# Learned estimates of DFT results for materials that may not exist (not first-principles results)

compound	space group	functional	largest longitudinal component of the piezoelectric stress tensor in any direction [C/m2]
Ce8Si3Sn3S24	R3c	ML-r²SCAN and PBEsol+U	0.89
Dy5FeSnHg2S11	P-42m, #111	ML-r²SCAN+U and PBEsol+U	0.56
Cu2CdBiTeS3	Cm	ML-r²SCAN	0.49
SrMg3O4	P-62c, #190	ML-r²SCAN	0.38
Ba2Cu2SiGeO8	P212121	ML-r²SCAN	0.11
Nd2Sm2S3O4	R3, #146	ML-r²SCAN	0.46
Sb6FeSi2S14	P3, #143	ML-r²SCAN and HSE06	1.27
Ag2GeS3	Cmc21	ML-r²SCAN	0.30
ordered Y2Te2.5S0.5	Cm, #8	ML-r²SCAN+rVV10 and r²SCAN	0.37
Y3GaBS7	P63, #173	ML-r²SCAN	0.91
Na2Al4Cd5Te12	P63	ML-r²SCAN+rVV10 and r²SCAN	0.13
Ta9SbO25	I-4	ML-r²SCAN	0.20
CdV5O12	P1	ML-r²SCAN+U and HSE06	0.65
Au3Sn2Si3P6	I-43m, #217	ML-r²SCAN	0.10
Ca2Sc2SiO7	P21, #4	ML-r²SCAN	0.71
BaZrGe3NO9	Pc, #7	ML-r²SCAN	0.50